Surrogate-model predictions

Pm$\bar{3}$m FeNi$_3$ (111) with a Fm$\bar{3}$m Co (100) overlayer
functional: estimated r²SCAN+rVV10
work of separation: 4.61 J/m²

Im-3m Fe(100) on Pm-3n V3Si(100)
functional: estimated r²SCAN+rVV10
work of separation: 4.46 J/m²

P6$_3$/mmc Re (10$\bar{1}$0) with a Fm$\bar{3}$m Pt (111) overlayer
functional: estimated r²SCAN+rVV10
work of separation: 5.48 J/m²

Fm$\bar{3}$m Mg$_2$Si (110) with a P6$_3$/mmc Ti (0001) overlayer
functional: estimated r²SCAN+rVV10
remark: this method failed a lab check: work of separation
work of separation: 2.61 J/m²